According to ML-r²SCAN+rVV10, R-3m TlBiS2(0001) on Pbca HfO2(010) has an interface dipole Δ of -0.68 eV.

At the ML-r²SCAN+rVV10 level, the InGaO3(10-10) (P63/mmc)/MgAl2O4(110) (Fd-3m) interface shows an interface dipole Δ of -0.29 eV.

At the ML-r²SCAN+rVV10 level, the CaB2O4(101) (Pbcn)/SrCl2(110) (Fm-3m) interface shows an interface dipole Δ of 0.48 eV.

At the ML-r²SCAN+rVV10 level, the BaNb7O9(001) (P4/mmm)/SiC(110) (F-43m) interface shows an interface dipole Δ of -2.36 eV.